Machine-learning estimates, not calculations

- α-Al2O3, +3 state of the interstitial As atom: surrogate r2SCAN migration barrier 2.91 eV
- cubic Y2O3, Ga on O's site next to a vacancy of O: ML-HSE06 binding energy (positive if they attract) (Fermi level at mid-gap) 1.12 eV
- ZrO2 (space group P21/c), migration of interstitial Ti, monoclinic, charge +1: estimated r2SCAN long-range migration barrier 2.75 eV
- beta-Ga2O3, Ti_Ga-Li_i pair: ML-HSE06 binding energy associated with Ti_Ga(0) + Li_i(+1) → Ti_Ga–Li_i(+1) 0.03 eV
- wurtzite GaN, Al on Ga's site next to N on Ga's site: ML-estimated HSE06 (remark: shallow levels aren't counted) transition level above valence band (+2/+1) 0.74 eV
- bixbyite In2O3, F_O substitution paired with a Mn_In substitution: ML-estimated HSE06 E_B (neutral) 0.12 eV
- Y3Al5O12, mobile interstitial Sb in the -1 charge state, garnet: ML-estimated HSE06 long-range migration barrier 0.69 eV
- cubic GaSb, P at a site normally held by Ga immediately neighbouring Lu occupying one Ga site: ML-estimated HSE06 fixed-charge binding energy for Lu_Ga(0) + P_Ga(+2) → Lu_Ga–P_Ga(+2) 0.14 eV
- ZrSiO4 (space group I41/amd), Mo substituting for Si immediately neighbouring W on the Zr sublattice: ML-HSE06 (remark: shallow levels aren't counted) +4/+3 charge-state transition energy above the VBM 2.27 eV
- HfZrO4 (space group Pc), interstitial Cu diffusion, ordered ferroelectric, charge +2: estimated HSE06 migration barrier 1.72 eV
- hexagonal GeO2, Mg on the Ge sublattice and a single Al atom replacing Ge on neighbouring sites: ML-estimated HSE06 neutral binding energy 1.34 eV
- InGaZnO4 (space group P2/m), complex of rhenium in place of one gallium atom and tungsten in place of one indium atom, an ordered alloy: ML-HSE06 (remark: shallow levels aren't counted) E(+5/+4) − E_VBM 1.43 eV
- 4H-SiC (space group P63mc), indium replacing a carbon atom beside a boron atom occupying a carbon site: ML-HSE06 reaction energy gain for B_C(-1) + In_C(-1) → B_C–In_C(-2) -0.34 eV
- m-HfO2, C on Hf's site next to interstitial K: estimated HSE06 (remark: shallow levels aren't counted) charge transition level (+1/-1) below the conduction band minimum 1.78 eV
- germanium, nearest-neighbour configuration of N at a site normally held by Ge and the Li interstitial: surrogate HSE06 binding energy (positive if they attract) (N_Ge(-1) + Li_i(+1) → N_Ge–Li_i(0)) 0.98 eV
- wurtzite ZnO, Ni atom at an interstitial site beside Ta at a Zn site: ML-estimated HSE06 binding energy (positive if they attract) (Ta_Zn(+3) + Ni_i(+1) → Ta_Zn–Ni_i(+4)) -1.55 eV
- C (space group Fd-3m), complex of an extra, interstitial C atom and an extra, interstitial Cu atom: surrogate HSE06 binding energy of the +1 complex 2.21 eV
- beta-Si3N4 (space group P63/m), single Li interstitial in the first coordination shell of Ga at a site normally held by Si: ML-estimated HSE06 (remark: shallow levels aren't counted) ε(0/-2) above the valence band maximum 5.2 eV
- zinc-blende InP, substitutional K on the In sublattice diffusing with a In vacancy [-5]: estimated r2SCAN energy barrier for diffusion (excluding formation) 2.09 eV
- bulk 2H-WS2, extra Mn atom between lattice sites immediately neighbouring Zn occupying one W site: ML-HSE06 (remark: shallow levels aren't counted) charge transition level (+1/0) below the conduction band minimum 1.41 eV
- La2O3 (space group P-3m1), +1 state of mobile interstitial Nb, hexagonal: ML-HSE06 kinetic barrier to long-range diffusion 1.43 eV
- wurtzite AlN, nearest-neighbor pair of an extra, interstitial H atom and an extra, interstitial Co atom: ML-HSE06 (remark: shallow levels aren't counted) transition level above valence band (+3/+2) 0.76 eV
- silicon, one F atom in an interstitial position immediately neighbouring Pd substituting for Si: ML-HSE06 (remark: shallow levels aren't counted) +1/0 ionization level above the VBM 0.62 eV
- zinc-blende SiGe, nearest-neighbor pair of tin in place of one germanium atom and a Ni_Si substitution, an ordered alloy: ML-predicted HSE06 (remark: shallow levels aren't counted) E_C − ε(+1/0) 1.03 eV